Estimates, from a fitted model

Columns: ML-estimated band gap [eV]; ML-estimated formation enthalpy [eV atom⁻¹]; ML-estimated T_m [kelvins]; ML-estimated bulk modulus [GPa]; ML-estimated low-frequency dielectric constant
AuSb(AsS3)2: 1.6 -0.15 705 24.0 30
GdO8P2Sc: 7.1 -3.33 1823 142 10
Na3MoBrO4: 4.5 -2.09 1035 32.8 6.0
K0.1Na0.9TbP4O12: 7.5 -2.78 1211 58 6.7
N0.97C0.03HSe (Pnma): 2.4 0.24 378 11.5 6.6
Li2ZnSiSe4: 3.1 -1.01 1119 43.4 8
LaHC3O6: 4.4 -1.83 932 46.8 7.3
Ba3InS4Cl0.92I0.08: 3.4 -2.07 1576 41.5 13
Cs2Se5Sn2 (Pna21): 2.0 -0.86 888 14.1 10
Nd8Sb2S15: 2.1 -1.94 1592 66 23
copper aluminum gallium selenide (Cu1.222Al0.04Ga5.147Se7.591): 1.8 -0.70 1315 52 10
V2Co4Mo2S6O25: 2.2 -1.62 935 48.8 8
Ca2MnGe2S6O: 3.1 -1.40 1217 49.4 11
NaSb(SO4)2: 4.6 -1.64 755 27.4 13
BaNi(SO4)2: 4.8 -2.02 1284 56 7.6
barium strontium silicide (Ba0.58Sr0.42Si2): 1.2 -0.46 1462 41.1 18
AsSe2ClO7: 4.1 -0.94 576 25.6 9
thallium praseodymium sulfide (TlPrS2): 2.0 -1.65 1507 42.9 25
CoC2(SO)2 (C2/m): 2.8 -0.60 729 21.7 5.9
Mg0.82Ga0.18P0.1S0.9: 3.4 -1.45 1583 66 13
K10Mg4Sn0.4Si3.6S17: 3.4 -1.42 1152 23.8 7.8
BaCd2P1.8Sb0.2: 1.1 -0.71 1334 53 21
OCl: 4.7 -0.15 157 6.7 3.4
GdVH5CO7: 3.6 -1.86 910 60 8
SrTiTe2O7: 3.4 -2.19 1309 55 38
Cs2Cd3Se4: 2.7 -1.00 1206 22.7 10
Mn0.78N2SiZn0.22 (Pna21): 3.7 -1.02 1856 184 11
Cs3B2P3S12: 3.2 -0.82 806 15.0 7.3
Al2Se2.75S0.25: 3.2 -1.17 1400 37.6 9
Sr2Ni0.32Zn0.68TeO6: 4.0 -2.30 1765 135 14
tin calcium selenide (Sn0.9Ca0.1Se): 0.8 -0.57 1053 39.9 60
Cs19Zr4Se19Hg7H19C4: 2.0 -0.74 767 18.2 11